PdAgGa3 in C2/m by ML-r2SCAN => plasma frequency ωp 5.48 eV
Rh2Si deposited on c-BN(001) by ML-r2SCAN => areal energy density of the interface 4.32 J/m²
RbSr4O5 in I4/m by ML-r2SCAN => shear modulus G 38.4 GPa
amorphous Si47Ni31Al22 oxide by ML-r²SCAN+rVV10 (remark: a learned potential made the glass) => mass density ρm 3.02 g/cm³